Machine-learning estimates, not calculations

compound  space group  system  functional  migration barrier [eV]
GaP  F-43m  Ge migration by the interstitial mechanism, zinc-blende, charge +4  ML-predicted HSE06  2.02